Provenance: each value below was estimated by a machine-learned model emulating the named method, and none was calculated or measured. Some random noise has been added.

The ML-estimated HSE result for the E_b (energy cost of separating the pair) for neutral defects of the complex formed by an interstitial ruthenium atom and a vanadium-for-gallium substitution in CuAu-type As2GaIn (an ordered alloy) is 1.5 eV.
The attachment energy (one extra neutral interstitial joining a neutral cluster, positive if bound) that ML-estimated HSE assigns to the complex formed when an extra Nb atom between lattice sites joins a vacancy with one P on neighbouring lattice sites in diamond-cubic Ge (Fd-3m) is about 3.5 eV.
Going by ML-estimated r2SCAN+rVV10, the relaxed adhesion energy (work per area to split the interface, minimized over which surface keeps the impurity) for Ti5Si3(10-10) coated with Ag(111), with B at a dose of 1.4e15 cm^-2 at the boundary (remark: this method has passed no lab check, and failed one on pairs that react) should be 2.0 J/m^2.
At the ML-estimated r²SCAN level, the work of separation for V(110) on rutile-structured TiO2(100) with 3.7 atoms/nm² of Zr where the two meet (remark: not checked against measurements) is 2.8 J/m^2.
Note that the ML-estimated HSE binding energy (positive if they attract) (between neutral defects) for the complex formed by Hf incorporated on the Si sublattice and Se incorporated on the Si sublattice (HfSi–SeSi) in zinc-blende Si₀.₅Ge₀.₅ (an ordered alloy) is 0.68 eV.
The ML-estimated HSE result for the interstitial binding energy (relative to the existing neutral cluster and a distant neutral interstitial, positive if bound) of the defect in diamond cubic Si (Fd-3m) made by adding a single Ru interstitial to the dopant-decorated vacancy C3V is 2.52 eV.
ML-estimated r²SCAN | an extra Sc atom between lattice sites at the boundary between Si(110) and a film of Ta3Sn (remark: an idealized interface) | bulk-to-interface transfer energy (dopant energy at the best interface site minus that in the semiconductor) | -2.43 eV
Within ML-estimated r²SCAN, the interface segregation energy (lowest-energy interface site minus semiconductor bulk site) for a substitutional In atom placed at the ScIr-on-Si(110) interface (remark: an idealized interface) comes to -0.6 eV.
Method: ML-estimated HSE; property: defect binding energy (pair and separate parts all uncharged, positive means bound); structure: the 1NN complex of an extra Zn atom on the monolayer with a single Ni adatom in ML MoS2; value: 1.8 eV.
For the binding energy of the complex (neutral pair from neutral constituents, positive if bound) for the gold interstitial paired with a boron substitutional on silicon in zinc-blende SiGe (chemically ordered alloy), the ML-estimated HSE value is 0.5 eV.
For a system consisting of the TiN(001)/B-terminated MgB2(0001) interface after the addition of a sheet density of 6.1e14 B atoms per cm² (remark: this method has passed no lab check, and failed one on pairs that react), the ML-estimated r2SCAN+rVV10 relaxed work of separation (impurity left on the energetically preferred surface) is 2.3 J/m^2.
